Approximate values from a learned model for possibly hypothetical materials (not calculations).

According to ML-r2SCAN, tetragonal Rh3MgSr2As4 [P-4m2, #115] has a visible light transmittance of a 10 nm film of 55 %.
According to ML-r2SCAN, ZnInAs2PdAu [P4/nmm] has an interband imaginary permittivity ε″ at 0.75 eV of 41.
According to ML-r2SCAN, rhombohedral Ru5IrVAl2Ti5 [R3m, #160] (remark: probably metallic, and in good metals electrons carry most of the heat) has a minimum lattice contribution to the thermal conductivity of 1.3 W/(m K).
According to ML-r2SCAN, tetragonal Y3Si10Sb2 [I-42m, #121] has a K/G of 2.2.
According to ML-r2SCAN shifted to the HSE06 gap+SOC, monoclinic CaHgO2H2Br2 [Cm, #8] has a photovoltaic efficiency limit of a 0.5 μm film from direct optical transitions of 1 %.
At the ML-r2SCAN level, orthorhombic AlSc3Ge3B10As2 [Pmm2, #25] shows a net magnetic moment μ of 0.00 μB/atom.
At the ML-r2SCAN shifted to the HSE06 gap level, Ce2Y2O5S2 [I4/mmm] shows a long-wavelength birefringence of 0.03.
According to ML-r2SCAN, monoclinic MgIrBa [C2/m, #12] has a Drude plasma energy (maximum over directions) of 3.1 eV.